Machine-learning estimates, not calculations

| Compound | Functional | Remark | Result |
|---|---|---|---|
| Pnma Nb2C(100) on Pm-3m LaCd(110) | ML-predicted r2SCAN+rVV10 | - | work of separation per unit area 2.51 J/m^2 |
| WN(10$\bar{1}$2) (P$\bar{6}$m2)/SrAg$_5$(10$\bar{1}$0) (P6/mmm) stack | ML-predicted r2SCAN+rVV10 | - | work of separation per unit area 2.73 J/m^2 |
| F-43m ZnTe(110) on F-43m ScNiBi(100) | ML-predicted r2SCAN+rVV10 | - | work of separation per unit area 0.91 J/m^2 |
| TiSi$_2$(010) (Cmcm)/BaMg$_2$Bi$_2$(0001) (P$\bar{3}$m1) stack | ML-predicted r2SCAN+rVV10 | this method failed a lab check: work of separation | work of separation per unit area 1.45 J/m^2 |
| MoO$_2$(100) (P4$_2$/mnm)/SrCaSi(001) (Pnma) stack | ML-predicted r2SCAN+rVV10 | this method failed a lab check: work of separation | work of separation per unit area 1.95 J/m^2 |
| Ni$_3$Ge(100) (Pm$\bar{3}$m)/Ru(0001) (P6$_3$/mmc) stack | ML-predicted r2SCAN+rVV10 | - | work of separation per unit area 5.05 J/m^2 |
| CaTi$_2$O$_4$(001) (Cmcm)/TaP(103) (I4$_1$md) stack | ML-predicted r2SCAN+rVV10 | - | work of separation per unit area 1.64 J/m^2 |
| Ga(010)/Si-terminated CoSi(111) interface | ML-predicted r2SCAN+rVV10 | this method has passed no lab check, and failed one on pairs that react | interface separation energy 2.93 J/m^2 |
| Ta(110)/MgB-terminated MgB$_2$(10$\bar{1}$4) interface | ML-predicted r2SCAN+rVV10 | this method has passed no lab check, and failed one on pairs that react | interface separation energy 3.4 J/m^2 |
| YbSi$_2$(10$\bar{1}$1) (P6/mmm)/Mo$_2$GaC(0001) (P6$_3$/mmc) stack | ML-predicted r2SCAN+rVV10 | - | work of separation per unit area 3.86 J/m^2 |
| Pm-3m TiRu(110) on I4/mcm CuAl2(110) | ML-predicted r2SCAN+rVV10 | - | work of separation per unit area 3.87 J/m^2 |
| YPt$_2$(111) (Fd$\bar{3}$m)/PtGe$_2$(101) (Pnnm) stack | ML-predicted r2SCAN+rVV10 | - | work of separation per unit area 2.73 J/m^2 |
| La$_2$SiO$_5$(100) (P2$_1$/c)/SrH$_2$(100) (Pnma) stack | ML-predicted r2SCAN+rVV10 | - | work of separation per unit area 0.96 J/m^2 |
| PrMg$_2$(110) (Fd$\bar{3}$m)/InGaSb$_2$(100) (P$\bar{4}$m2) [zincblende (110)] stack | ML-predicted r2SCAN+rVV10 | this method failed a lab check: work of separation | work of separation per unit area 1.94 J/m^2 |
| Pm-3m SrTiO3(100) on Pca21 PtGeSe(010) | ML-predicted r2SCAN+rVV10 | - | work of separation per unit area 0.6 J/m^2 |
| Yb$_3$Si$_5$(10$\bar{1}$1) (P$\bar{6}$2m)/TaNi$_2$(001) (I4/mmm) stack | ML-predicted r2SCAN+rVV10 | - | work of separation per unit area 3.29 J/m^2 |